All results below come from a machine-learned surrogate that estimates what the named method would give; none is a calculation or measurement. Some random noise has been added.

This section concerns a Ca atom occupying an In lattice site paired with interstitial Hf in cubic In2O3, whose binding energy (positive if they attract) (between neutral defects) in ML-predicted HSE06 hybrid DFT is 3.08 eV.
We consider a dopant-vacancy complex of composition BiV in germanium after capturing the C_i defect, for which the ML-predicted HSE06 hybrid DFT trap binding energy (last interstitial only, all species neutral, positive if trapped) is 3.2 eV.
Here the segregation energy (minimum dopant energy over interface sites minus its energy within the semiconductor) for interstitial silver at the interface that Ge(100) forms with YSb (rock salt) (remark: an idealized interface) is given by ML-predicted r2SCAN meta-GGA as -1.99 eV.
Method: ML-predicted r2SCAN meta-GGA; property: minimum segregation energy (interface minus semiconductor interior, at the most favourable site); structure: phosphorus at a site normally held by Si where amorphous Mg<sub>0.8</sub>Al<sub>0.2</sub>O<sub>1.1</sub> meets Si(100) (remark: an idealized interface; a learned potential made the glass); value: -0.8 eV.
This section concerns the Al<sub>3</sub>Sc(111)/SiO<sub>2</sub>(001) (α-cristobalite type) interface after the addition of 10.4 atoms of carbon per square nanometre (remark: this method failed a lab check: a work of adhesion's change between two substrates), whose work of separation (relaxed, with the impurity staying on whichever surface gives the lower energy) in ML-predicted r²SCAN+rVV10 is about 1.9 J/m^2.
Modelling Li(110) on rock salt-structured HfC(110) with 1.2e15 atoms/cm² of oxygen where the two meet (remark: not checked against measurements) with ML-predicted r2SCAN meta-GGA, one finds that the interfacial work of separation (both surfaces relaxed, impurity retained by the one that binds it more strongly) is 1.8 J/m^2.
